Surrogate-model predictions (not calculations):

[ML-DFT-r2SCAN] amorphous SiO2/HfO2 with a mixed-oxide dipole layer (75% Be, 25% Li) (remark: a learned potential made the glass; this method failed a lab check; the HfO2 is largely crystalline): threshold shift = -0.23 V
[ML-RPBE] tetragonal CoMgCaH6 [#129], (001) surface plane: adsorption energy of O by RPBE = 0.0 eV